Machine-learning estimates, not calculations

Crystal  Functional  Remark  Interfacial work of separation [J/m^2]
tetragonal TiAl3 (001) on rhombohedral Bi2Te2Se (0001)  ML-estimated r2SCAN+rVV10  this method failed a lab check: work of separation  1.26
orthorhombic NiSi (001) on cubic Nb3Au (100)  ML-estimated r2SCAN+rVV10  -  4.21
Pnnm Zr2Se(100) on R-3m RbHoS2(0001)  ML-estimated r2SCAN+rVV10  this method failed a lab check: work of separation  0.28
hexagonal YCu5 (0001) on rhombohedral Ca2PI (0001)  ML-estimated r2SCAN+rVV10  this method failed a lab check: work of separation  0.41
Fm-3m AgBr(110) on R3c BiFeO3(11-20)  ML-estimated r2SCAN+rVV10  -  1.02
Pnma HfSi(210) on I4/mcm Fe2B(001)  ML-estimated r2SCAN+rVV10  -  4.03
Fd-3m Fe3O4(100) on P63mc MoN(10-10)  ML-estimated r2SCAN+rVV10  -  2.56
hexagonal AlB2 (10-12) on cubic Co (110)  ML-estimated r2SCAN+rVV10  -  4
hexagonal CoSn (0001) on hexagonal NbSe2 (0001)  ML-estimated r2SCAN+rVV10  -  1.57
hexagonal MoN (11-20) on cubic Ir (110)  ML-estimated r2SCAN+rVV10  -  4.33
rhombohedral Pt2Te3 (0001) on cubic K2PtCl6 (111)  ML-estimated r2SCAN+rVV10  this method failed a lab check: work of separation  0.3
hexagonal Ru (0001) on trigonal Mg3Sb2 (0001)  ML-estimated r2SCAN+rVV10  this method failed a lab check: work of separation  2.02
tetragonal MoO2 (100) on cubic SrF2 (111)  ML-estimated r2SCAN+rVV10  this method failed a lab check: work of separation  0.47
Pm-3m ZrRh3(100) on Fd-3m Si(100)  ML-estimated r2SCAN+rVV10  this method failed a lab check: work of separation  5.63
cubic LaPb3 (100) on orthorhombic LiC (011)  ML-estimated r2SCAN+rVV10  this method failed a lab check: work of separation  0.79
cubic PtAs2 (110) on cubic BaZrO3 (110)  ML-estimated r2SCAN+rVV10  -  1.27
tetragonal ZnGeP2 (110) on trigonal La2O3 (0001)  ML-estimated r2SCAN+rVV10  -  0.83
cubic LaCd (100) on orthorhombic Cs2Se3 (010)  ML-estimated r2SCAN+rVV10  this method failed a lab check: work of separation  1.95
orthorhombic Pd7Se4 (010) on orthorhombic IrGe (001)  ML-estimated r2SCAN+rVV10  -  2.54
hexagonal Ru (0001) on cubic FeNi3 (100)  ML-estimated r2SCAN+rVV10  -  5.04
cubic KI (110) on orthorhombic PbZrO3 (100)  ML-estimated r2SCAN+rVV10  -  0.39
cubic ThN (111) on cubic BP (110)  ML-estimated r2SCAN+rVV10  this method failed a lab check: work of separation  3.19
cubic Cu (100) on rhombohedral Cs2O (0001)  ML-estimated r2SCAN+rVV10  this method failed a lab check: work of separation  0.56
cubic K2PdCl6 (111) on orthorhombic Ca2SnO4 (010)  ML-estimated r2SCAN+rVV10  -  0.87
tetragonal CuMnAs (001) on cubic Ir3Ge7 (100)  ML-estimated r2SCAN+rVV10  -  2.63
hexagonal ZrB2 (10-11) on cubic ThTe (110)  ML-estimated r2SCAN+rVV10  -  2.09
Al(001) on Si3N4(0001) (α-silicon nitride structure)  ML-estimated r2SCAN+rVV10  this method failed its lab check  2.03
cubic HfMo2 (110) on cubic Cr3Si (110)  ML-estimated r2SCAN+rVV10  -  5.53
P63/mmc GaSe(0001) on Pnma LaRhO3(110)  ML-estimated r2SCAN+rVV10  -  0.47
cubic Th (100) on orthorhombic TlAgTe (001)  ML-estimated r2SCAN+rVV10  this method failed a lab check: work of separation  1.71
rhombohedral Bi (01-12) on rhombohedral B (10-11)  ML-estimated r2SCAN+rVV10  this method failed a lab check: work of separation  1.8
tetragonal IrO2 (100) on orthorhombic Cu2SnTe3 (010)  ML-estimated r2SCAN+rVV10  -  1.31